* HfS2 monolayer contacted by Re (0001): ML-r²SCAN+rVV10 unrelaxed work of separation W_sep 1.4 J/m^2
* MoO3 in Pna21, chlorine substitutional on oxygen, in the growth limit that most favours this defect: ML-r²SCAN with HSE06 band edges (remark: further charges may be stable) defect formation energy E^f for a mid-gap Fermi level 0.5 eV
* amorphous silicon-antimony-selenium-sulfur (22 at.% Si, 22 at.% Sb, 25 at.% Se and 31 at.% S): ML-r²SCAN+D3 (remark: a learned potential made the glass) formation energy -0.4 eV per atom
* a-Al-Ti-Bi-Zr-O (cation ratio Al:Ti:Bi:Zr = 52:36:6:6): ML-r²SCAN+rVV10 (remark: a learned potential made the glass) modulus of elasticity 135 GPa
* BeCd3Te4 in P-43m, aluminum substitutional on beryllium, in the growth limit that most favours this defect: ML-r²SCAN+rVV10 with HSE06 band edges (remark: further charges may be stable) defect formation energy E^f for a mid-gap Fermi level 0.0 eV
* HfFe2Se4(010) slab in C2/m: ML-r²SCAN+rVV10 ionisation energy 5.1 eV
* ZnLi2GeO4 in Pmn21: ML-r2SCAN low-frequency dielectric constant 7
* monolayer BiOBr on IrTe2: ML-r²SCAN+rVV10 unrelaxed work of separation W_sep 0.2 J/m^2
* InAgSe2O8(010) slab in P2/c: ML-r2SCAN ionisation energy 7.2 eV
* Sc2Cd6In in P-3m1, (0001) surface: ML-r2SCAN work function Φ 4.0 eV
* Im-3m Li (100) on top of P4/mbm Ta3B2 (110), coincidence cell 2: ML-r²SCAN+rVV10 (remark: this method failed a lab check) work per unit area to separate the interface into two free surfaces 2.6 J/m^2
* Hg2Ag5AuRh8(001) slab in C2/m: ML-r2SCAN O adsorption energy (r2SCAN) 2.4 eV
* AuGa on Si(110): ML-r²SCAN with HSE06 band edges (remark: this method failed a lab check) n-type Schottky barrier height 0.7 eV
* RhSn2Sc3O8(010) slab in P-1: ML-r²SCAN+U surface energy 0.6 J/m^2
* In0.5Al0.125Ga0.375As/In0.125Ga0.875As0.25P0.75 heterojunction (substrate: In0.125Al0.875As(001)): ML-HSE06 with spin–orbit coupling (remark: this method failed a lab check) ΔEv (first layer relative to the second layer) 0.2 eV
* film of Fm-3m Li2S (111) on Pna21 ZnGeN2 (100): ML-r²SCAN+rVV10 with HSE06 band edges ΔEv (film relative to the substrate) -0.6 eV
* AlPt–a-Al2O3 interface, interfacial oxygen 2 nm⁻²: ML-r2SCAN (remark: a learned potential made the glass) unrelaxed work of separation 2.6 J/m^2
* SrCaAlTaO6 in Pc: ML-DD-r²SCANH with spin-orbit coupling predicted band gap 6.8 eV
* Cu6Si3Se3S2O4 in Pmmm: ML-r2SCAN low-frequency dielectric constant 9
* AlN (10-10) with a LaSi overlayer: ML-r2SCAN specific interfacial energy 1.6 J/m^2
* Ba3MnNpSe6 in P1: ML-r²SCAN+rVV10 electron effective mass 10 m_e
* a-(B0.51La0.36Al0.13)2O3: ML-r²SCAN with HSE06's shift (remark: a learned potential made the glass; this method failed a lab check) predicted Tauc gap energy ET 6.4 eV
* AuHgAgS2 in P21: ML-r²SCAN+rVV10 mh 0.8 m_e
* BaGd2Si3O10 in P21/m: ML-r2SCAN low-frequency dielectric constant 11
* GaN (000-1) with a Hf2Ni overlayer: ML-r2SCAN specific interfacial energy -1.9 J/m^2
* 2L-Sr3Fe2O5Br2: ML-r²SCAN+rVV10 (remark: this method failed a lab check) energy per unit area required to separate the layers 0.32 J/m^2
* RbLaGeS4 in P21: ML-r²SCAN+rVV10 (remark: without LO-TO splitting) highest-frequency Γ mode without LO–TO splitting 424 cm^-1
* ZnTe/ZnSe0.9375Te0.0625 heterojunction (substrate: InP(001)): ML-HSE06 with spin–orbit coupling (remark: this method failed a lab check) ΔEv (first layer relative to the second layer) 0.8 eV
* film of Pnma Cr3C2 (101) on P-4m2 CdZnTe2 (100) [zincblende (110)]: ML-r²SCAN+rVV10 with HSE06 band edges (remark: this method failed a lab check) n-type Schottky barrier height 0.4 eV
* film of Fm-3m HfB12 (100) on Im-3 IrP3 (100): ML-r²SCAN+rVV10 with HSE06 band edges (remark: this method failed a lab check) n-type Schottky barrier height 1.1 eV
* amorphous Sb5P10Se52S33: ML-r²SCAN with HSE06's shift (remark: a learned potential made the glass; this method failed a lab check) predicted Tauc gap energy ET 1.6 eV
* Pna21 BeSiN2(100) on F-43m InP(100): ML-r²SCAN+rVV10 (remark: this method failed a lab check) work per unit area to separate the interface into two free surfaces 1.7 J/m^2